Estimates, from a fitted model

We note that Al5La9O5 (P4/n) has an ML-estimated volume per atom of 21.6 Å³.

We note that V1.92P0.08O5 has an ML-estimated direct gap of 2.88 electronvolts.

We note that BaPrCuSe₃ (barium praseodymium copper selenide) has an ML-estimated hardness of 1.87 GPa.

We note that TlK₂TeSe₂ has an ML-estimated bulk modulus B of 13.8 GPa.

We note that SrNi has an ML-estimated formation enthalpy of -0.03 eV/atom.

We note that cubic Ni₄Sn₇Sb₅ (nickel tin antimonide) (#204) has an ML-estimated bulk modulus B of 83 GPa.

We note that orthorhombic intermetallic TaNb₃Ru₂ (#42) has an ML-estimated total thermal conductivity of 16.7 W/(m K).

We note that Al₀.₀₃Cd₀.₉₇Sb₀.₁Te₀.₉ has an ML-estimated band gap of 1.29 electron-volts.

We note that Sr₄ZrN₃.₆As₀.₄ has an ML-estimated band gap of 1.93 electron-volts.

We note that tetragonal CsNaO (cesium sodium oxide) (#129) has an ML-estimated Poisson's ratio of 0.32.

We note that Cs₂AgVSe₄ (cesium silver vanadium selenide) has an ML-estimated volume per atom of 33.6 Å³.

We note that ZrSr₃Sn₂O₉ (zirconium strontium tin oxide) has an ML-estimated static dielectric constant of 19.